Surrogate-model predictions

ML-estimated HSE06 predicts that the Be_B-F_i pair in h-BN (P63/mmc) has a binding energy of the complex formed via Be_B(-1) + F_i(+1) → Be_B–F_i(0) of 2.26 eV. ML-predicted HSE predicts that interstitial vanadium paired with a substitutional oxygen impurity at the nitrogen site in wurtzite aluminum nitride has a pair binding energy for neutral pair from neutral constituents (isolated defects minus complex) of 1.48 eV. estimated HSE06 predicts that Lu on Ga's site next to a vacancy of Ga in beta-Ga2O3 has a binding energy, neutral complex from neutral partners of 0.5 eV. ML-HSE06 gives substitutional Cl on the Si site as a nearest neighbour of one F atom in an interstitial position in 4H-SiC (P63mc) a neutral-state association energy of 3.83 eV. estimated HSE06 gives interstitial Cr next to interstitial Li in HfO2 (Pca21) a Fermi-level-dependent binding energy at mid-gap of -0.02 eV. ML-HSE06 gives interstitial Cu next to interstitial O in α-Al2O3 a fixed-charge binding energy for Cu_i(-1) + O_i(-2) → Cu_i–O_i(-3) of 0.17 eV. estimated HSE06 gives F at an interstitial site with Ti on the In sublattice as its nearest neighbour in crystalline InGaZnO4, with Ga and Zn ordered in rows a binding energy (attraction positive) for Ti_In(+1) + F_i(+1) → Ti_In–F_i(+2) of -0.06 eV. surrogate HSE06 gives interstitial C next to interstitial O in wurtzite GaN a binding energy for E_F pinned at the valence band's top of 1.46 eV. estimated HSE06 gives a complex of an Ag_La substitution and Na replacing an Al atom in rhombohedral LaAlO3 a binding energy in the neutral charge state of 1.37 eV. ML-HSE06 predicts that a single O interstitial and substitutional Al on the Si site side by side in alpha-quartz SiO2 (P3221) has a binding energy (positive if they attract) (Fermi level at the valence band's top) of 1.77 eV. estimated HSE06 gives a single Fe atom replacing Sn immediately neighbouring Mo on the Sn sublattice in rutile SnO2 (P42/mnm) a complex binding energy for total charge +2 of 0.31 eV.